In place of calculations or measurements, all entries below give a machine-learned model's estimate of what the named method would yield. Some random noise has been added.

Within the estimated HSE06 approximation, the trapping energy (energy released when the neutral cluster binds one more neutral interstitial) for the S interstitial held at the dopant-decorated vacancy InV in Si (Fd-3m) takes the value 4.6 eV.
The pair binding energy obtained with estimated HSE06 for Au at an interstitial site as a nearest neighbour of an interstitial Pt atom in anatase TiO2 (remark: all defects neutral) is 1.78 eV.
The estimated r2SCAN number for the minimum segregation energy (interface minus semiconductor interior, at the most favourable site) of Zn occupying one Si site at the plane of contact between LaH2 (relaxed from COD 1538926) and Si(111) (remark: an idealized interface) is -1.0 eV.
At the estimated HSE06 level, the pairing energy (isolated neutral defects minus neutral pair, positive if bound) for a vacancy left by a missing Zn atom as a nearest neighbour of Fe occupying one Zn site in ZnSe is about 2.5 eV.
In the estimated HSE06 description of Co occupying one Cd site adjacent to the Mn_i defect in zinc-blende CdTe, the binding energy (cost of moving the two defects far apart, all species neutral) is 1.3 eV.
Estimated segregation energy (best interface site versus semiconductor bulk, negative values favour pile-up) for the Bi_Ge substitutional defect sitting between the V film and the Ge(001) surface (remark: an idealized interface) (estimated r2SCAN): -1.6 eV.
[estimated HSE06] The binding energy (cost of moving the two defects far apart, all species neutral) for the Al interstitial and the Sn_Si substitutional defect on neighbouring sites in SiC (P63mc) is 0.8 eV.
Next is the 1NN complex of a single H atom replacing Te with N at a site normally held by Te in zinc-blende ZnTe, where estimated HSE06 puts the pair dissociation energy (energy needed to split the neutral pair into isolated neutral defects) at 0.8 eV.
[estimated r2SCAN] The segregation energy (dopant energy at the best interface site minus that inside the semiconductor) for substitutional Zn at the interface of Si(001) with an overlayer of Ni3Sn4 (relaxed from COD 2106093) (remark: an idealized interface) is about -1.9 eV.
Based on estimated HSE06, the binding energy for As occupying one O site in the first coordination shell of Ru occupying one Ti site in anatase TiO2 (remark: all defects neutral) is estimated at about 1.87 eV.
With estimated r2SCAN+rVV10, the film-substrate work of separation (including relaxation, with the impurity remaining on the surface where it is more stable) for the W(110)/rock salt-type NaF(001) boundary decorated with 7.2e14 atoms/cm² of Si (remark: this method failed a lab check: a work of adhesion's change between two substrates) is 0.5 J/m2.
When Cd(0001) in contact with molybdenum disilicide-type MoSi2(110) across an interface containing 7.6e14 H atoms per square centimetre (remark: not checked against measurements) is treated with estimated r2SCAN, the relaxed work of separation (impurity left on the energetically preferred surface) is 0.7 J/m2.
In the case of Cu(001) on rock salt-type VN(110) with an amount of Cr equivalent to 0.55 ML where the two meet (remark: not checked against measurements), the work of separation (relaxed, with the impurity staying on whichever surface gives the lower energy) from estimated r2SCAN is about 2.7 J/m2.
The estimated HSE06 prediction for the defect-pair binding energy (all species neutral, positive for attraction) of substitutional La adjacent to B at an interstitial site in silicon is about 3.4 eV.
The estimated r2SCAN result for the relaxed separation work (lower of the values for leaving the impurity on the film or on the substrate) of α-silicon nitride-type Si3N4(0001) covered first with 1.3e15 F atoms per square centimetre and then with Ir(111) (remark: not checked against measurements) is 0.5 J/m².
Next is the Mo(110)/pseudobrookite-type Ta3N5(110) interface with Si at a coverage of 0.19 ML (remark: not checked against measurements), where estimated r2SCAN puts the work of separation at 1.7 J/m2.
Estimated r2SCAN+rVV10 predicts the separation energy per unit area (after relaxation, impurity kept on the side that minimizes the energy) for delafossite-type PtCoO2(11-20) covered first with C at 10.4 atoms per nm² and then with W(110) (remark: this method has passed no lab check, and failed one on pairs that react) to be 2.1 J/m².
